The numbers that follow are not calculations or measurements: all are machine-learned estimates of what the specified method would give. Some random noise has been added.

This section concerns NiSi2(110) (fluorite structure) covered first with boron at 9.8 atoms per nm² and then with V(110) (remark: this method has passed no lab check, and failed one on pairs that react), whose work of adhesion (energy per area to part the interface into relaxed surfaces, leaving the impurity where the energy is lower) in estimated r2SCAN+rVV10 is 3.94 J/m^2.
Property: segregation energy per dopant atom; system: the cobalt interstitial at the ZrSi/Si(110) interface (remark: an idealized interface); estimated r²SCAN value: about -2.3 eV.
The estimated HSE06 number for the association energy (isolated defects minus complex) for neutral defects of the aluminum–carbon complex (Al_i–C_O) in quartz-type GeO2 is 4.6 eV.
Based on estimated r²SCAN, the bulk-to-interface segregation energy for the nitrogen interstitial sitting between the a-Y2O3 film and the Si(001) surface (remark: an idealized interface; a learned potential made the glass) is estimated at -1.76 eV.
[estimated HSE06] The neutral complex binding energy for an adsorbed nitrogen atom as a nearest neighbour of the gold-on-Te substitution in ML MoTe2 is about 1.1 eV.
We report the estimated HSE06 pair binding energy (energy cost of separating the pair) for neutral pair from neutral constituents for substitutional La paired with substitutional Pd in silicon-I as 2.1 eV.
At the estimated HSE06 level, the pair binding energy for neutral defects (energy released on pairing) for Cu incorporated on the Ge sublattice adjacent to Ga incorporated on the Si sublattice in zinc blende SiGe (chemically ordered alloy) is about 0.58 eV.
With the estimated HSE06 functional, the binding energy (positive if they attract) (between neutral defects) for the ($\mathrm{N_{O}}$–$\mathrm{Au_{i}}$) defect complex in cuprite cuprous oxide works out to 0.6 eV.
With exchange and correlation described by estimated HSE06, the binding energy (positive if they attract) (between neutral defects) for a Si–Cl defect pair (SiO–ClO) in monoclinic gallium oxide is 0.00 eV.
The association energy for neutral defects (energy released on pairing) that estimated HSE06 assigns to a nearest-neighbor H_i–Na_Si pair in diamond cubic silicon (#227) is 2.39 eV.
Estimated HSE06 puts the association energy for neutral defects (isolated defects minus complex) for Sn on Si's site next to interstitial F in zinc-blende SiGe (F-43m, an ordered alloy) at 1.2 eV.
The short answer is that the estimated r2SCAN+rVV10 relaxed work of separation for Ag(111) on Mo-terminated Mo2B(001) (CuAl2 structure) with titanium impurities at 1.4e15 cm⁻² between them (remark: this method has passed no lab check, and failed one on pairs that react) is 3.5 J/m^2.
With the estimated HSE06 functional, the pairing energy (> 0 is attractive) for neutral defects for a Be–Ag defect pair (Be_Zr–Ag_i) in monoclinic zirconium(IV) oxide (P21/c) works out to 5.2 eV.
Checked the estimated r²SCAN relaxed work of separation for Bi(0001) on HfO2(110) (polar orthorhombic hafnia structure) with oxygen at a dose of 4.8e14 cm^-2 where the two meet (remark: not checked against measurements) and got 0.96 J/m^2.
